These calculated values have been blurred a little, so none is exact

bulk hexagonal BN, C at a N site beside C in place of one N atom by approximate HSE06 => binding energy (positive if they attract) (C_N(-1) + C_N(0) → C_N–C_N(-1)) -0.02 eV
HfZrO4 (Pc), tungsten substituting for hafnium paired with a V_Hf vacancy, an ordered alloy by approximate HSE06 (remark: the host may rearrange around W_Hf–v_Hf(+1); W_Hf–v_Hf can rearrange into a lower defect; the host may rearrange around v_Hf(-1); v_Hf can rearrange into a lower defect; a level of W_Hf–v_Hf may be missing) => binding energy (positive if they attract) (W_Hf(+2) + v_Hf(-1) → W_Hf–v_Hf(+1)) 0.88 eV
baddeleyite-type HfO2, complex of Ti occupying one Hf site and a single N interstitial at nearest-neighbour separation by approximate HSE06 (remark: Ti_Hf–N_i can rearrange into a lower defect; N_i can rearrange into a lower defect) => binding energy with the Fermi level at mid-gap 0.3 eV